Q: What does ML-r2SCAN give for melt-quenched amorphous Ta0.69Ba0.2Y0.11O1.626N0.31 (remark: a learned potential made the glass)?
A: The static dielectric constant is 18.

Q: What does ML-PBE0 give for NiF2 (Fm-3m)?
A: The electronic dielectric constant is 2.5.

Q: What does ML-HSE06 give for CaPd2Au2 (P4/mmm)?
A: The estimated band-gap energy is 0.0 eV.

Q: What does ML-r2SCAN give for a (100)-oriented TiFe surface (Pnma)?
A: The surface energy is 2.3 J/m2.

Task: estimate the ML-r2SCAN+rVV10 with HSE06 band edges result for P3121 BeF2(10-11) on P63mc BeO(11-20).
Answer: valence band lineup (BeF2 measured from BeO) -2.9 eV

Task: estimate the ML-r2SCAN result for one nickel and one lanthanum atom with their lattice sites swapped in TaNiLaPt (Pmmm) (charge: 0).
Answer: defect formation energy E_form of a closely spaced antisite pair 3.6 eV

Task: estimate the ML model of a calculation of effective masses (r2SCAN on HSE06's structure, without spin-orbit coupling) result for AcLa3Mg2P6 (C2/c).
Answer: average hole effective mass 0.9 m_0

Task: estimate the ML-r2SCAN with HSE06 band edges result for a film of TaGe2 on H-terminated diamond(100) (remark: this method failed a lab check).
Answer: Schottky barrier to the conduction band 4.9 eV

Q: What does ML-r2SCAN+rVV10 with HSE06 band edges give for CoAl(110) on top of α-silicon nitride-type Si3N4(10−10)?
A: The Schottky barrier to the conduction band is 3.9 eV.

Task: estimate the ML-r2SCAN result for a (111)-oriented SrIn2NiRh surface (Pm-3m).
Answer: surface energy 1.0 J/m2

Q: What does ML-r2SCAN with HSE06 band edges give for Ca on La's site in LiLa3Si2AgTe7Se2 (P63) (in the growth that favours it most) (remark: further charges may be stable)?
A: The defect formation energy E^f for a mid-gap Fermi level is 0.3 eV.

Q: What does ML-r2SCAN give for B2S3 (Cm)?
A: The effective mass of electrons is 0.8 m_0.

Q: What does ML-r2SCAN give for amorphous SiO2/HfO2 with an oxide layer of 75% B and 25% In (remark: a learned potential made the glass; this method failed a lab check; the HfO2 is largely crystalline)?
A: The shift in threshold voltage is -0.13 V.

Q: What does ML-HSE06 with spin–orbit coupling give for AlxGa1−xAs (x = 0.4375)/InP, (001) orientation, at the in-plane lattice constant of GaAs (remark: this method failed a lab check)?
A: The conduction band lineup (InP measured from Al0.4375Ga0.5625As) is -0.5 eV.

Q: What does ML-r2SCAN+rVV10 give for TaNCl2O12 (C2/c)?
A: The effective mass of holes is 18 m_0.

Q: What does ML-HSE06 give for Ca2RuAs2N6 (C2221)?
A: The estimated band-gap energy is 2.2 eV.

Task: estimate the ML-r2SCAN result for RbAu(SO4)2 (C2/c).
Answer: static k value 5.8

Task: estimate the ML-r2SCAN+U+rVV10 result for WTeBr9 (P21/m).
Answer: compression modulus 13 GPa

Q: What does ML-r2SCAN give for Pt3Se2S4O24 (Cm)?
A: The average linear thermal expansion coefficient at room temperature is 11 ppm/°C.

Task: estimate the ML-r2SCAN+rVV10 result for MgAs2 (C2).
Answer: effective mass of holes 0.7 m_0

Task: estimate the ML-r2SCAN+D3 result for melt-quenched amorphous Ge35As17Se48 (remark: a learned potential made the glass).
Answer: per-atom formation energy -0.1 eV/atom

Q: What does ML-r2SCAN+U give for ScF3 (C2)?
A: The compression modulus is 21 GPa.

Task: estimate the ML-r2SCAN result for La2RhPt3In4 (P-4m2).
Answer: formation energy -0.9 eV/atom

Task: estimate the ML-HSE06 result for CrHf4Te8 (C2/m).
Answer: estimated band-gap energy 0.0 eV